Calculated results with some random noise added

compound & space group & system & theory & remark & result \\
\hline
4H-silicon carbide & - & carbon–nitrogen defect pair (C$_{\mathrm{i}}$–N$_{\mathrm{i}}$) & approximate HSE06 hybrid DFT & N_i can rearrange into a lower defect & pair binding energy (C$_{\mathrm{i}}$ (q = +1) + N$_{\mathrm{i}}$ (q = 0) -> (C$_{\mathrm{i}}$–N$_{\mathrm{i}}$) (q = +1), energy released on pairing) 4.6 eV \\
diamond cubic Si & Fd-3m & Au on Si's site next to Sn on Si's site & approximate HSE06 hybrid DFT & - & pair binding energy (E$_F$ at midgap, energy released on pairing) 0.01 eV \\
alpha-quartz silicon dioxide & P3$_2$21, trigonal & aluminum–hafnium defect pair (Al$_{\mathrm{Si}}$–Hf$_{\mathrm{Si}}$) & approximate HSE06 hybrid DFT & - & pair binding energy (Al$_{\mathrm{Si}}$ (q = -1) + Hf$_{\mathrm{Si}}$ (q = 0) -> (Al$_{\mathrm{Si}}$–Hf$_{\mathrm{Si}}$) (q = -1), energy released on pairing) -0.49 eV \\
HfO2 & P21/c & H migration by the interstitial mechanism, monoclinic, charge +1 & approximate HSE06 hybrid DFT & - & migration barrier within the (1 0 0) plane 0.41 eV \\
wurtzite GaN & P63mc & Mg on Ga's site next to a vacancy of Ga & approximate HSE06 hybrid DFT & the host may rearrange around Mg_Ga–v_Ga(+1); Mg_Ga–v_Ga can rearrange into a lower defect & pair binding energy (Mg$_{\mathrm{Ga}}$ (q = 0) + Vac$_{\mathrm{Ga}}$ (q = +1) -> (Mg$_{\mathrm{Ga}}$–Vac$_{\mathrm{Ga}}$) (q = +1), energy released on pairing) 1.51 eV \\
ordered Hf$_{0.5}$Zr$_{0.5}$O$_2$ & Pc, monoclinic & oxygen–zirconium divacancy (Vac$_{\mathrm{O}}$–Vac$_{\mathrm{Zr}}$), an ordered alloy & approximate HSE06 hybrid DFT & the host may rearrange around v_O–v_Zr(+2); a lower state of v_O–v_Zr(+2) may be missing; v_Zr(0) can rearrange into a lower defect; the host may rearrange around v_Zr(0); v_Zr can rearrange into a lower defect & pair binding energy (Vac$_{\mathrm{O}}$ (q = +2) + Vac$_{\mathrm{Zr}}$ (q = 0) -> (Vac$_{\mathrm{O}}$–Vac$_{\mathrm{Zr}}$) (q = +2), energy released on pairing) 1.21 eV \\